Surrogate-model predictions

| Compound | Method | Remark | Work of separation [J m-2] |
|---|---|---|---|
| I4/m Zr5Te4(100) on Pnnm CrB4(100) | estimated r2SCAN+rVV10 | - | 1.86 |
| Pm-3m TiIr3(100) on Fm-3m Co2MnGe(100) | estimated r2SCAN+rVV10 | - | 6.22 |
| InP (110) with a TbZn (110) overlayer | estimated r2SCAN+rVV10 | this method failed a lab check: work of separation | 1.87 |
| P-3m1 ZrTe2(0001) on Cmcm BaZnOS(011) | estimated r2SCAN+rVV10 | this method failed a lab check: work of separation | 0.38 |